Estimates for ideal, clean interfaces

When the cubic MgAu(100)/tetragonal palladium sulfide (001) interface is calculated with ML-estimated r²SCAN+rVV10 (remark: this method failed a lab check: work of separation), the work of separation W_sep is 2.67 J m-2.
We ran ML-estimated r²SCAN+rVV10 on the cubic NdPt2(110)/hexagonal hafnium(10-10) interface and found that its work of separation W_sep is 4.12 J m-2.
When the tetragonal barium titanate (100)/rhombohedral RbNdS2(10-11) interface is calculated with ML-estimated r²SCAN+rVV10, the work of separation W_sep is 0.8 J m-2.
When the cubic lanthanum hexaboride (111)/cubic silver(111) interface is calculated with ML-estimated r²SCAN+rVV10, the work of separation W_sep is 1.62 J m-2.
When the orthorhombic molybdenum digermanide (100)/cubic nickel(100) interface is calculated with ML-estimated r²SCAN+rVV10, the work of separation W_sep is 3.6 J m-2.
When the orthorhombic yttrium monosilicide (001)/hexagonal scandium diboride (10-11) interface is calculated with ML-estimated r²SCAN+rVV10, the work of separation W_sep is 2.07 J m-2.
When the tetragonal copper gallium diselenide (110)/tetragonal zinc germanium arsenide (110) interface is calculated with ML-estimated r²SCAN+rVV10, the work of separation W_sep is 1.36 J m-2.
We ran ML-estimated r²SCAN+rVV10 on the cubic chromium(100)/trigonal tellurium(10-10) interface (remark: this method failed a lab check: work of separation) and found that its work of separation W_sep is 2.2 J m-2.